- hexagonal LaGa<sub>2</sub>(0001) on α-Al(110): ML-r2SCAN+rVV10 ΔΦ (film relative to the substrate) -0.25 eV
- cubic ScS(100) on fcc Ni(111), lattice match 3: ML-r2SCAN+rVV10 ΔΦ (film relative to the substrate) -2.26 eV
- tetragonal NbPd<sub>3</sub>(001) on cubic La(111), lattice match 2: ML-r2SCAN+rVV10 ΔΦ (film relative to the substrate) 1.42 eV
- η′-Cu<sub>6</sub>Sn<sub>5</sub>(001) on cubic Laves phase ScNi<sub>2</sub>(111), lattice match 3: ML-r2SCAN+rVV10 ΔΦ (film relative to the substrate) 0.14 eV
- tetragonal Nb<sub>5</sub>Te<sub>4</sub>(110) on TiSi<sub>2</sub>(001) (Cmcm): ML-r2SCAN+rVV10 ΔΦ (film relative to the substrate) -0.56 eV
- orthorhombic YGe(010) on trigonal Ta<sub>2</sub>C(0001): ML-r2SCAN+rVV10 ΔΦ (film relative to the substrate) -2.11 eV
- cubic YPt<sub>3</sub>(111) on fcc Cu(100), lattice match 4: ML-r2SCAN+rVV10 ΔΦ (film relative to the substrate) -0.14 eV
- body-centered tetragonal In(101) on cubic LaSn<sub>3</sub>(100): ML-r2SCAN+rVV10 ΔΦ (film relative to the substrate) 0.31 eV